Learned estimates of DFT results for possibly hypothetical materials.

When a-P19Sb7Te38S36 is calculated with ML-r²SCAN with HSE06's shift (remark: a learned potential made the glass; this method failed a lab check), the predicted optical band gap (Tauc) is 0.92 eV.

We ran ML-r²SCAN with HSE06's shift on a-Al0.62Si0.38O0.709N0.654 (remark: a learned potential made the glass; this method failed a lab check) and found that its predicted optical band gap (Tauc) is 4.86 eV.

We ran ML-r²SCAN with HSE06's shift on amorphous 90.1SiO2-8.8La2O3-1.1Al2O3 (mol%) (remark: a learned potential made the glass; this method failed a lab check) and found that its predicted optical band gap (Tauc) is 6.61 eV.

We ran ML-r²SCAN with HSE06's shift on a-Ba16Si20Se64 (remark: a learned potential made the glass; this method failed a lab check) and found that its predicted optical band gap (Tauc) is 2.66 eV.

When amorphous 37TiO2-36HfO2-27ZrO2 (mol%) is calculated with ML-r²SCAN with HSE06's shift (remark: a learned potential made the glass; this method failed a lab check), the predicted optical band gap (Tauc) is 4.29 eV.

We ran ML-r²SCAN with HSE06's shift on a-Si0.6B0.4O1.4N0.267 (remark: a learned potential made the glass; this method failed a lab check) and found that its predicted optical band gap (Tauc) is 5.91 eV.

We ran ML-r²SCAN with HSE06's shift on amorphous 61.3Ta2O5-38.7ZnO (mol%) (remark: a learned potential made the glass; this method failed a lab check) and found that its predicted optical band gap (Tauc) is 4.70 eV.

We ran ML-r²SCAN with HSE06's shift on amorphous 57SiO2-31ZrO2-12HfO2 (mol%) (remark: a learned potential made the glass; this method failed a lab check) and found that its predicted optical band gap (Tauc) is 5.73 eV.